Approximate values from a learned model for real and hypothetical materials (not calculations):

ML-r²SCAN+rVV10 run on amorphous germanium-silicon-tellurium-selenium (29 at.% Ge, 7 at.% Si, 22 at.% Te and 42 at.% Se) (remark: a learned potential made the glass) finished: formation energy = -0.1 eV/atom
ML-DFT-r2SCAN run on amorphous iron-tantalum-silicon-phosphorus alloy (59 at.% Fe, 6 at.% Ta, 14 at.% Si and 21 at.% P) (remark: a learned potential made the glass) finished: formation energy = -0.2 eV/atom
ML-r²SCAN+rVV10 run on amorphous barium-tin-germanium-selenium (35 at.% Ba, 27 at.% Sn, 31 at.% Ge and 7 at.% Se) (remark: a learned potential made the glass) finished: formation energy = -0.6 eV/atom
ML-r²SCAN+rVV10 run on a-Si30.5Ca6.7O52.7N10 (remark: a learned potential made the glass) finished: formation energy = -2.7 eV/atom
ML-r²SCAN+rVV10 run on amorphous Ni47N45C8 at 1.925 g/cm³ (remark: a learned potential made the glass) finished: formation energy = 0.3 eV/atom
ML-r²SCAN+rVV10 run on amorphous Ga28Ge23Se49 (remark: a learned potential made the glass) finished: formation energy = -0.4 eV/atom
ML-r²SCAN+rVV10 run on a-ITO (In:Sn = 78:22) (remark: a learned potential made the glass) finished: formation energy = -1.8 eV/atom
ML-r²SCAN+rVV10 run on amorphous Si61Ba20P19 oxide (remark: a learned potential made the glass) finished: formation energy = -2.9 eV/atom
ML-r²SCAN+rVV10 run on a-(Zn0.81Sr0.19)O (remark: a learned potential made the glass) finished: formation energy = -1.8 eV/atom
ML-r²SCAN+rVV10 run on amorphous Zr96Hf2Ge2 oxide (remark: a learned potential made the glass) finished: formation energy = -3.6 eV/atom
ML-r²SCAN+rVV10 run on a-Si-B-In-O (cation ratio Si:B:In = 58:23:19) (remark: a learned potential made the glass) finished: formation energy = -2.6 eV/atom
ML-r²SCAN+rVV10 run on a-In-Ta-Sn-O (cation ratio In:Ta:Sn = 47:41:12) (remark: a learned potential made the glass) finished: formation energy = -2.4 eV/atom
ML-r²SCAN+rVV10 run on amorphous Se33Zn10Pb57 (remark: a learned potential made the glass) finished: formation energy = -0.3 eV/atom
ML-DFT-r2SCAN run on amorphous cobalt-zirconium-boron alloy (64 at.% Co, 24 at.% Zr and 12 at.% B) (remark: a learned potential made the glass) finished: formation energy = -0.1 eV/atom
ML-r²SCAN+rVV10 run on a-B-Ti-Hf-O (cation ratio B:Ti:Hf = 63:24:13) (remark: a learned potential made the glass) finished: formation energy = -2.9 eV/atom
ML-r²SCAN+rVV10 run on amorphous Zn89B11 oxynitride with 40% N (remark: a learned potential made the glass) finished: formation energy = -1.1 eV/atom
ML-r²SCAN+rVV10 run on amorphous In8La12Se80 (remark: a learned potential made the glass) finished: formation energy = -0.5 eV/atom
ML-r²SCAN+rVV10 run on amorphous Ta49Hf41Ni10 oxynitride with 5% N (remark: a learned potential made the glass) finished: formation energy = -3.1 eV/atom
ML-r²SCAN+rVV10 run on amorphous Ge30Sn19Te30Se21 (remark: a learned potential made the glass) finished: formation energy = -0.1 eV/atom
ML-r²SCAN+rVV10 run on amorphous zirconium-germanium-tellurium-selenium (19 at.% Zr, 33 at.% Ge, 17 at.% Te and 31 at.% Se) (remark: a learned potential made the glass) finished: formation energy = -0.5 eV/atom
ML-r²SCAN+rVV10 run on amorphous indium-germanium-tellurium-sulfur (22 at.% In, 36 at.% Ge, 37 at.% Te and 5 at.% S) (remark: a learned potential made the glass) finished: formation energy = -0.1 eV/atom
ML-r²SCAN+rVV10 run on amorphous Ge55Ni26Pb19 oxide (remark: a learned potential made the glass) finished: formation energy = -1.7 eV/atom
ML-r²SCAN+rVV10 run on amorphous Hf40Sc30Co30 oxide (remark: a learned potential made the glass) finished: formation energy = -3.3 eV/atom
ML-r²SCAN+rVV10 run on a-Si-Al-Ge-O (cation ratio Si:Al:Ge = 58:23:19) (remark: a learned potential made the glass) finished: formation energy = -2.7 eV/atom
ML-r²SCAN+rVV10 run on amorphous Ti76B24 oxide (remark: a learned potential made the glass) finished: formation energy = -3.1 eV/atom
ML-r²SCAN+rVV10 run on amorphous Hf54Fe26Si20 oxide (remark: a learned potential made the glass) finished: formation energy = -3.2 eV/atom
ML-r²SCAN+rVV10 run on a-Ca-Mg-Sc-O (cation ratio Ca:Mg:Sc = 66:29:5) (remark: a learned potential made the glass) finished: formation energy = -3.0 eV/atom
ML-r²SCAN+rVV10 run on a-Al-Zr-Hf-O (cation ratio Al:Zr:Hf = 63:30:7) (remark: a learned potential made the glass) finished: formation energy = -3.4 eV/atom
ML-r²SCAN+rVV10 run on amorphous indium-lanthanum-silicon alloy (91 at.% In, 5 at.% La and 4 at.% Si) (remark: a learned potential made the glass) finished: formation energy = -0.1 eV/atom
ML-r²SCAN+rVV10 run on amorphous Nb35Y32Hf26Zr7 oxide (remark: a learned potential made the glass) finished: formation energy = -3.5 eV/atom
ML-r²SCAN+rVV10 run on amorphous Nb45Mo38La17 oxide (remark: a learned potential made the glass) finished: formation energy = -2.8 eV/atom
ML-r²SCAN+rVV10 run on a-Si23.8Ba12.1Te3.1O51.2N9.8 (remark: a learned potential made the glass) finished: formation energy = -2.7 eV/atom